- MgMoO4 (C2/m), N on O's site: ML-DFT-HSE06 (remark: further charges may be stable) acceptor level (0/-1) above Ev 1.93 eV
- PtSi3As2 (P1), arsenic-site germanium: ML-DFT-HSE06 (remark: further charges may be stable) acceptor level (0/-1) above Ev 0.00 eV